A fitted model's guesses for materials that may not exist (not first-principles results).

Task: estimate the ML-HSE06 with spin–orbit coupling result for the In0.125Al0.6875Ga0.1875N/AlGaN (Al content 81.25%) interface, coherently strained to (10−10)-oriented GaN (remark: this method failed a lab check).
Answer: hole barrier from the first layer into the second 0.1 eV

Task: estimate the ML-r²SCAN+rVV10 result for orthorhombic Hf(BH4)2F2 in Fmm2, No. 42 (remark: without LO-TO splitting).
Answer: top optical phonon 2742 cm⁻¹

Task: estimate the ML-HSE06+D3 result for monoclinic Mg2HgSnTe2Se2 in C2, No. 5.
Answer: estimated band gap 1.2 eV

Q: What does ML-r²SCAN give for the Be4B/GaAs (110) interface?
A: The interface energy is 1.4 J/m².

Task: estimate the ML-r²SCAN+rVV10 result for tetragonal SrSnO3 (210) covered by cubic Mg2Ge (111) (remark: this method failed a lab check).
Answer: work of separation 2.0 J/m²

Q: What does ML-r²SCAN+rVV10 give for tetragonal AgAl2PSe2 in I-4m2, No. 119?
A: The energy of formation is -0.7 eV per atom.

Task: estimate the ML-r²SCAN with HSE06 band edges result for the Mg2Y/4H-SiC (0001) interface (remark: this method failed a lab check).
Answer: electron barrier 1.2 eV

Task: estimate the ML-r²SCAN result for the neutral Vac_{Si} defect in rhombohedral Mg3Zr4Si3 in R32, No. 155 (Si-rich limit).
Answer: defect formation energy 3.2 eV

Task: estimate the ML-r²SCAN result for the Re3Cd/a-ZrO2 interface (remark: a learned potential made the glass).
Answer: unrelaxed work of separation 1.0 J/m²

Q: What does ML-r²SCAN+rVV10 give for trigonal Zr11AgTe10S14 in P-3, No. 147?
A: The energy of formation is -1.4 eV per atom.

Task: estimate the ML-r²SCANh result for cubic KSrLuRuO6 in F-43m, No. 216.
Answer: energy of formation -2.3 eV per atom

Q: What does ML-HSEsol give for triclinic ZnAl4Te7 in P1, No. 1 (remark: without LO-TO splitting)?
A: The top optical phonon is 354 cm⁻¹.

Q: What does ML-r²SCAN give for the crystalline HfW/a-Al2O3 interface (remark: a learned potential made the glass)?
A: The unrelaxed work of separation is 3.9 J/m².

Task: estimate the ML-r²SCAN result for tetragonal BaZrN2 in P4/nmm, No. 129 (at T = 300 K).
Answer: isotopically pure lattice thermal conductivity 5 W/(m K)

Q: What does ML-r²SCAN+rVV10 give for monoclinic Ba2CaO3 in C2/m, No. 12?
A: The estimated band gap is 2.7 eV.

Q: What does ML-r²SCAN+rVV10 give for monolayer antimonene on Td-WTe2?
A: The unrelaxed work of separation is 0.2 J/m².